Calculated results with some random noise added

* bixbyite Sc2O3, Al substituting for Sc paired with a vacancy on the Sc site: approximate HSE06 0/-3 level relative to the VBM 2 eV
* wurtzite GaN (space group P63mc), first-neighbour pair formed by Fe at a site normally held by Ga and an extra Be atom between lattice sites: approximate HSE06 +1/0 ionization level above the VBM 3.12 eV
* β-Si3N4, Mg on Si's site next to Ti on Si's site: approximate HSE06 (remark: some electrons of Mg_Si–Ti_Si(-3) may be the host's own) (-2/-3) level measured from the valence band maximum 5.5 eV
* 4H-SiC, chlorine atom occupying a carbon site paired with a silicon vacancy: approximate HSE06 location of ε(+1/0) above the valence band edge 1.13 eV
* monoclinic HfO2, nearest-neighbor pair of a vacancy on the O site and Sr at a Hf site: approximate HSE06 -1/-2 ionization level above the VBM 4.74 eV
* wurtzite AlN, substitutional Zn on the Al site paired with Zn substituting for Al at nearest-neighbour distance: approximate HSE06 transition level above valence band (0/-1) 0.64 eV
* alpha-Al2O3 (space group R-3c), N_O-N_O complex: approximate HSE06 transition level above valence band (+1/0) 2.58 eV
* monoclinic ZrO2, Mg at a Zr site beside Ga replacing a Zr atom: approximate HSE06 (remark: the host may rearrange around Ga_Zr–Mg_Zr(0); the host may rearrange around Ga_Zr–Mg_Zr(-1)) transition level above valence band (0/-1) 0.68 eV
* MgO (space group Fm-3m), substitutional scandium on the magnesium sublattice: approximate HSE06 +1/0 level, VBM-referenced 6.6 eV
* silicon, Sn on Si's site next to a vacancy of Si: approximate HSE06 -1/-2 level, VBM-referenced 0.89 eV
* Hf0.5Zr0.5O2 in hafnia's polar orthorhombic form, with Hf and Zr in alternate (001) planes, Si replacing a Hf atom paired with a Ta_Hf substitution: approximate HSE06 (remark: some electrons of Si_Hf–Ta_Hf(-2) may be the host's own; some electrons of Si_Hf–Ta_Hf(-4) may be the host's own; Si_Hf–Ta_Hf(-4) may not be converged) ε(-2/-4) above the valence band maximum 4.93 eV
* cubic diamond (C), substitutional Si on the C site in the first coordination shell of substitutional S on the C site: approximate HSE06 0/-1 thermodynamic level (from VBM) 5.09 eV